Neural-network predictions for real and hypothetical materials (not first-principles results)

Compound; Functional; Remark; EWF [eV]
largely disordered NiTa deposited on a-Al2O3, interfacial oxygen 4.5 nm⁻²; ML-r2SCAN; "a learned potential made the glass; this method failed a lab check"; 4.27
largely disordered Ni3Zr deposited on a-HfSiO4, interfacial oxygen 2 nm⁻²; ML-r2SCAN; "a learned potential made the glass; this method failed a lab check"; 4.24
W3Ti on amorphous HfO2 with 4.5 O/nm² between them; ML-r2SCAN; "a learned potential made the glass; this method failed a lab check"; 4.02
Ir3Mo deposited on a-ZrO2; ML-r2SCAN; "a learned potential made the glass; this method failed a lab check"; 4.62